All results below come from a machine-learned surrogate that estimates what the named method would give; none is a calculation or measurement. Some random noise has been added.

Result for the Mo3Ge/Ge(110) interface with the Ta_i defect (remark: an idealized interface), estimated r2SCAN level, segregation energy per atom (most stable interface position minus a position inside the semiconductor): -3.19 eV.
Modelling an extra Ta atom between lattice sites at the Si(111) face beneath a layer of CaGe2 (remark: an idealized interface) with estimated r2SCAN, one finds that the segregation energy (energy change on moving the dopant from inside the semiconductor to its most stable interface site) is about -0.3 eV.
Based on estimated r2SCAN, the segregation energy (negative when the best interface site is more stable than a site inside the semiconductor) for an extra Ta atom between lattice sites at an interface site in the VSi2/Si(110) stack (remark: an idealized interface) is estimated at -1.1 eV.
For a layer of Li(110) on a substrate of B-ended TiB2(0001) (aluminium diboride structure) with a sheet density of 1.0e15 B atoms per cm² sandwiched between them (remark: not checked against measurements), the work of separation at the estimated r2SCAN level of theory is about 3.02 J/m².
According to estimated r2SCAN, the segregation energy (final minus initial energy as the dopant leaves the semiconductor interior for the best interface site) for a single C atom replacing Ge at an interface site in the ErGa3/Ge(001) stack (remark: an idealized interface) equals about -1.5 eV.
For S on the Si sublattice located at the Si(001)/Nb (bcc) boundary (remark: an idealized interface), the estimated r2SCAN segregation energy (minimum dopant energy over interface sites minus its energy within the semiconductor) is -2.1 eV.
Turning to a defect pair in SiGe, ordered as zinc blende (the real alloy is random) with one Sc atom in place of a host Ge atom next to an interstitial Na atom, the estimated HSE06 pair dissociation energy (energy needed to split the neutral pair into isolated neutral defects) amounts to about 2.1 eV.
